Machine-learning estimates, not calculations

ML-estimated r2SCAN+rVV10 predicts that cubic YPt3(100)/cubic ThN(100) has an ideal work of separation of 3.67 J m⁻².